# Neural-network predictions

compound & symmetry & method & remark & result \\
\hline
Ni4Cu & Immm & ML-r2SCAN+rVV10 & - & absolute value of the spin polarization at E$_F$ 70 % \\
Co$_7$Ga$_7$LaRh$_9$ & F-43m, No. 216 & ML-r2SCAN & - & Debye temperature 352 K \\
a-Al$_{35.7}$Hf$_{4.4}$O$_{55.1}$N$_{4.8}$ & - & ML-r2SCAN with HSE06's shift & a learned potential made the glass; this method failed a lab check & refractive index at 633 nm 1.77 \\
Ir$_3$NiP$_4$Y$_2$ & P-4m2, No. 115 & ML-r2SCAN & - & interband part of Im ε(ω) at a photon energy of 1.5 eV 17 \\